# Properties predicted by machine learning for possibly hypothetical materials (not first-principles results)

When orthorhombic GaCu2Pd6 [Fmmm, #69] is calculated with ML-r2SCAN meta-GGA, the unscreened plasma energy of the conduction electrons is 5.98 eV.
We ran ML-r2SCAN meta-GGA on tetragonal BiGa2Ba4 [I4/mmm, #139] and found that its ωp,max is 2.37 eV.
We ran ML-r2SCAN meta-GGA on Zr2Ni3PdSn4 [P-4m2] and found that its elastic stiffness C12 is 97 GPa.
We ran ML-r²SCAN+rVV10 shifted to the HSE06 gap on CsH13C8IN5 [C2/m] and found that its predicted absorption edge offset above Eg is 0.108 eV.
We ran ML-r²SCAN+rVV10 on Fr(NH3)2NH2 [C2221] and found that its predicted rate of change of the minimum vertical gap with the natural logarithm of volume is -3.32 eV.
When a RuAl(110) coating on VSi-terminated V3Si(001) is calculated with ML-r²SCAN+rVV10 (remark: this method failed a lab check), the wetting angle θ is 46 °.
We ran ML-r2SCAN meta-GGA on Na3Sr5Ti4In4O24 [C2] and found that its mean atomic volume is 12.7 Å^3/atom.
When orthorhombic Sc3Pt2Sr [Cmcm, #63] is calculated with ML-r2SCAN meta-GGA, the formation energy per atom including spin-orbit coupling is -0.92 eV/atom.
When MgNiGaAl3 [Cmcm] is calculated with ML-r2SCAN meta-GGA, the elastic stiffness C66 is 41.0 GPa.
We ran ML-r2SCAN meta-GGA on monoclinic Li3PbCO7P [P21, #4] and found that its hole density-of-states effective mass is 5.4 m_0.
We ran ML-r2SCAN meta-GGA on a neutral Sn vacancy in Hf2Sn3 [Cmce] (Sn-rich) and found that its ΔEf without atomic relaxation is 1.64 eV.
When ZnB4O7 [Cmcm] is calculated with ML-r²SCAN+U, the vibrational Helmholtz free energy at 1000 K is -42 meV atom⁻¹.